Note: every value here is a machine-learned estimate of the named method's result; none was calculated or measured. Some random noise has been added.

As for the BaSi/Ge(111) heterointerface hosting interstitial B (remark: an idealized interface), the interfacial segregation energy with ML-estimated r2SCAN comes out at -2.6 eV.
The stepwise interstitial binding energy obtained with ML-estimated HSE06 for Si containing interstitial H attached to a vacancy decorated with two Sn on adjacent substitutional sites (remark: all defects neutral) is 2.1 eV.
The ML-estimated HSE06 pair binding energy (neutral charge states, negative if unbound) for zinc-blende GaAs containing substitutional Cd on the Ga site and Zr at an interstitial site as nearest neighbours is 2.3 eV.
As for a pair of adjacent defects in Si comprising the Hf_Si substitutional defect and a single Sc interstitial, the pair stabilization energy (energy saved by combining two neutral defects into a neutral complex) with ML-estimated HSE06 comes out at 1.0 eV.
Question: For an interface holding 2.5 atoms of S per square nanometre between Al(111) and TaB(111) (CrB structure) (remark: this method has passed no lab check, and failed one on pairs that react), what is the work of separation after relaxation in ML-estimated r2SCAN+rVV10? Answer: 2.18 J/m².
